Surrogate-model predictions

Y2C(0001) (R-3m) deposited on SiC(111)B (F-43m)
functional: ML-r2SCAN+rVV10
remark: this method failed a lab check: work of separation
work per unit area to separate the interface into two free surfaces: 4.19 J m⁻²

Fm-3m KI(110) on R-3m RbDyS2(0001)
functional: ML-r2SCAN+rVV10
work per unit area to separate the interface into two free surfaces: 0.24 J m⁻²

NiSi(111) (Pnma) deposited on CdCN2(11-20) (R-3m)
functional: ML-r2SCAN+rVV10
remark: this method failed a lab check: work of separation
work per unit area to separate the interface into two free surfaces: 1.37 J m⁻²

Ta4AlC3(0001) (P6_3/mmc) deposited on PdGe(111) (Pnma)
functional: ML-r2SCAN+rVV10
work per unit area to separate the interface into two free surfaces: 3.79 J m⁻²

Fm-3m ThGe(100) on F-43m DyNiSb(110)
functional: ML-r2SCAN+rVV10
remark: this method failed a lab check: work of separation
work per unit area to separate the interface into two free surfaces: 1.85 J m⁻²

K(110) on WB(112) (α-MoB structure)
functional: ML-r2SCAN+rVV10
remark: this method has passed no lab check, and failed one on pairs that react
reversible work per unit area to separate the interface into two free surfaces: 1.22 J m⁻²

Pb(111) on Pd2Si(11−21) (Fe2P structure)
functional: ML-r2SCAN+rVV10
remark: this method has passed no lab check, and failed one on pairs that react
reversible work per unit area to separate the interface into two free surfaces: 1.57 J m⁻²

SrTl(111) (Pm-3m) deposited on Bi2Te2Se(0001) (R-3m)
functional: ML-r2SCAN+rVV10
remark: this method failed a lab check: work of separation
work per unit area to separate the interface into two free surfaces: 0.9 J m⁻²

Ce(001)/ZnGa2O4(001)
functional: ML-r2SCAN+rVV10
remark: this method failed a lab check: a work of adhesion's change between two substrates
reversible work per unit area to separate the interface into two free surfaces: 2.18 J m⁻²

Ibam Ti6Ge5(010) on P63mc ZnO(10-10)
functional: ML-r2SCAN+rVV10
remark: this method failed a lab check: work of separation
work per unit area to separate the interface into two free surfaces: 1.87 J m⁻²

MoB2(10-14) (R-3m) deposited on SrCO3(001) (Pnma)
functional: ML-r2SCAN+rVV10
remark: this method failed a lab check: work of separation
work per unit area to separate the interface into two free surfaces: 0.89 J m⁻²

Fm-3m ThGe(100) on Pa-3 RuTe2(100)
functional: ML-r2SCAN+rVV10
remark: this method failed a lab check: work of separation
work per unit area to separate the interface into two free surfaces: 1.23 J m⁻²

Fe3Si(110) (Fm-3m) deposited on WC(11-20) (P-6m2)
functional: ML-r2SCAN+rVV10
work per unit area to separate the interface into two free surfaces: 4.36 J m⁻²

Au(110) (Fm-3m) deposited on Cu2S(100) (P4_32_12)
functional: ML-r2SCAN+rVV10
remark: this method failed a lab check: work of separation
work per unit area to separate the interface into two free surfaces: 1.18 J m⁻²

P63/mmc Tc(10-10) on R-3c InF3(10-11)
functional: ML-r2SCAN+rVV10
remark: this method failed a lab check: work of separation
work per unit area to separate the interface into two free surfaces: 1.81 J m⁻²

V(110) on Zr-ended ZrB2(0001) (aluminium diboride structure)
functional: ML-r2SCAN+rVV10
remark: this method has passed no lab check, and failed one on pairs that react
reversible work per unit area to separate the interface into two free surfaces: 4.44 J m⁻²

Bi4Se3(0001) (R-3m) deposited on TmAu(111) (Pm-3m)
functional: ML-r2SCAN+rVV10
work per unit area to separate the interface into two free surfaces: 2.25 J m⁻²

Ir3Ge7(100) (Im-3m) deposited on CdS(100) (F-43m)
functional: ML-r2SCAN+rVV10
remark: this method failed a lab check: work of separation
work per unit area to separate the interface into two free surfaces: 1.45 J m⁻²

MnIr(110) (P4/mmm) deposited on NbSi2(10-11) (P6_222)
functional: ML-r2SCAN+rVV10
work per unit area to separate the interface into two free surfaces: 3.99 J m⁻²

Cmcm LaRh(001) on Pm-3m RuAl(111)
functional: ML-r2SCAN+rVV10
work per unit area to separate the interface into two free surfaces: 3.69 J m⁻²

Gd2BiO2(001) (I4/mmm) deposited on RbTmS2(10-11) (R-3m)
functional: ML-r2SCAN+rVV10
remark: this method failed a lab check: work of separation
work per unit area to separate the interface into two free surfaces: 1.44 J m⁻²

W(100) (Im-3m) deposited on NaErS2(10-14) (R-3m)
functional: ML-r2SCAN+rVV10
remark: this method failed a lab check: work of separation
work per unit area to separate the interface into two free surfaces: 1.66 J m⁻²

P63/mmc Ta2GaC(0001) on R-3m Sb(0001)
functional: ML-r2SCAN+rVV10
work per unit area to separate the interface into two free surfaces: 1.92 J m⁻²

GeSe(100) (Pnma) deposited on MgBr2(0001) (P-3m1)
functional: ML-r2SCAN+rVV10
work per unit area to separate the interface into two free surfaces: 0.23 J m⁻²